Machine-learning estimates, not calculations

At the ML-predicted r²SCAN+rVV10 level, P63/mmc Mo2GaC(0001) on I-42m Cu2ZnGeSe4(001) (remark: this method failed a lab check: work of separation) shows a work per unit area to separate the interface into two free surfaces of 2.7 J m-2.
At the ML-predicted r²SCAN+rVV10 level, Pm-3m NdZn(110) on P42/nmc HfO2(101) (remark: this method failed a lab check: work of separation) shows a work per unit area to separate the interface into two free surfaces of 1.3 J m-2.
According to ML-predicted r²SCAN+rVV10, CdTe(111)A (F-43m) grown on RbTmO2(0001) (R-3m) has a work per unit area to separate the interface into two free surfaces of 0.2 J m-2.
According to ML-predicted r²SCAN+rVV10, InTe(111) (Fm-3m) grown on PdHg(110) (P4/mmm) has a work per unit area to separate the interface into two free surfaces of 1.5 J m-2.
At the ML-predicted r²SCAN+rVV10 level, Sb2Te(0001) (P-3m1) grown on Ni2Si(101) (Pnma) shows a work per unit area to separate the interface into two free surfaces of 1.5 J m-2.
At the ML-predicted r²SCAN+rVV10 level, MgB9N(0001) (R-3m) grown on BaBr2(001) (Pnma) shows a work per unit area to separate the interface into two free surfaces of 0.5 J m-2.
At the ML-predicted r²SCAN+rVV10 level, a Sr(001)/HfO2(110) (polar orthorhombic hafnia type) stack (remark: this method failed a lab check: a work of adhesion's change between two substrates) shows a reversible work per unit area to separate the interface into two free surfaces of 1.1 J m-2.
According to ML-predicted r²SCAN+rVV10, TiSi2(010) (Fddd) grown on Ga2O3(0001) (R-3c) (remark: this method failed a lab check: work of separation) has a work per unit area to separate the interface into two free surfaces of 1.7 J m-2.
At the ML-predicted r²SCAN+rVV10 level, FeB(110) (Pnma) grown on Al(100) (Fm-3m) shows a work per unit area to separate the interface into two free surfaces of 2.7 J m-2.
According to ML-predicted r²SCAN+rVV10, Li(100) (Im-3m) grown on HfMo2(100) (Fd-3m) has a work per unit area to separate the interface into two free surfaces of 2.3 J m-2.
At the ML-predicted r²SCAN+rVV10 level, Nb5Si3(110) (I4/mcm) grown on V3Sb(110) (Pm-3n) shows a work per unit area to separate the interface into two free surfaces of 5 J m-2.
According to ML-predicted r²SCAN+rVV10, FeCo(110) (Pm-3m) grown on BaSrTi2O6(100) (I4mm) [perovskite (110)] (remark: this method failed a lab check: work of separation) has a work per unit area to separate the interface into two free surfaces of 1.5 J m-2.
According to ML-predicted r²SCAN+rVV10, ScPt3(110) (Pm-3m) grown on Pt2Ge3(001) (Pnma) has a work per unit area to separate the interface into two free surfaces of 3.4 J m-2.
According to ML-predicted r²SCAN+rVV10, Co(111) (Fm-3m) grown on SnSb2Te4(0001) (R-3m) (remark: this method failed a lab check: work of separation) has a work per unit area to separate the interface into two free surfaces of 1.3 J m-2.
At the ML-predicted r²SCAN+rVV10 level, NbRh3(110) (Pm-3m) grown on WC(11-20) (P-6m2) shows a work per unit area to separate the interface into two free surfaces of 4.9 J m-2.
At the ML-predicted r²SCAN+rVV10 level, an Al(001)/Pt-terminated delafossite-structured PtCoO2(0001) stack (remark: this method has passed no lab check, and failed one on pairs that react) shows a reversible work per unit area to separate the interface into two free surfaces of 6 J m-2.